Estimates, from a fitted model

# ML-estimated bandgap [electronvolts]; ML-estimated thermal conductivity [W/(m K)]
YInSbClO4 is 2.94 2.07
Cs4SnPb3I11.52F0.48 is 1.45 0.240
NaB2TaO6 is 4.53 4.49
Nd3S6WBr3 is 2.07 0.77
SrCa4S5 is 4.25 7.2
Ge3As2 is 0.78 6.7
SrCdGeSe4 is 2.45 0.80
RbScS2O6 is 5.47 1.96
C2/c Tl7Sb3O11 is 2.70 1.55
K2SnSe3 is 2.23 0.84
Mg3Tl10Cl16 is 3.90 0.416
BaHgGeS4 is 3.12 0.74
Rb2Ag2SiS4 is 3.11 0.481
Sr0.9Ba0.1Nb2V2O11 is 2.06 2.01
CsSrMn3P3 is 0.88 2.81
TbSbN2O is 2.30 4.46